Surrogate-model predictions

GeO₂ [P3₁21], Sbᵢ migration, α-quartz, 1+ charge state by ML-r²SCAN => migration barrier 0.85 eV
GaSb [F4̄3m], Niᵢ migration, zinc-blende, 2+ charge state by surrogate r²SCAN => migration barrier 0.71 eV
Al₂O₃ [C2/m], Seᵢ migration, θ-phase, neutral charge state by ML-estimated HSE06 => migration barrier 0.21 eV
InP [F4̄3m], Geᵢ migration, zinc-blende, neutral charge state by surrogate r²SCAN => migration barrier 0.8 eV
GaP [F4̄3m], Taᵢ migration, zinc-blende, 3+ charge state by surrogate r²SCAN => migration barrier 1.69 eV
Si [Fd3̄m], vacancy-mediated carbon diffusion on the silicon sublattice, diamond-cubic, neutral charge state by ML-estimated r²SCAN => migration barrier 2.68 eV
BeO [P6₃mc], vacancy-mediated molybdenum diffusion on the beryllium sublattice, wurtzite, 2- charge state by ML-r²SCAN => migration barrier 2.43 eV
ZnSe [F4̄3m], Inᵢ migration, zinc-blende, 3+ charge state by surrogate r²SCAN => migration barrier 1.29 eV
Si₃N₄ [P6₃/m], Auᵢ migration, β-phase, neutral charge state by ML-predicted r²SCAN => migration barrier 0.24 eV
CdTe [F4̄3m], vacancy-mediated oxygen diffusion on the tellurium sublattice, zinc-blende, neutral charge state by ML-estimated HSE06 => migration barrier 1.98 eV
SnO2 [P42/mnm], Cr migration by the interstitial mechanism, rutile, charge +6 by ML-predicted r²SCAN => migration barrier 1.14 eV
ZrO₂ [P2₁/c], vacancy-mediated silicon diffusion on the oxygen sublattice, monoclinic, 2+ charge state by surrogate HSE06 => migration barrier 2.54 eV
SiO₂ [P3₂21], Hᵢ migration, α-quartz, 1- charge state by estimated r²SCAN => migration barrier 0.83 eV
Cu₂O [Pn3̄m], Mnᵢ migration, cuprite, 2+ charge state by ML-predicted HSE06 => migration barrier 0.44 eV
AlN [P6₃mc], vacancy-mediated iodine diffusion on the nitrogen sublattice, wurtzite, 1- charge state by ML-predicted r²SCAN => migration barrier 5.07 eV
WSe₂ [P6₃/mmc], Niᵢ migration, bulk 2H, 1+ charge state by ML-estimated HSE06 => migration barrier 0.84 eV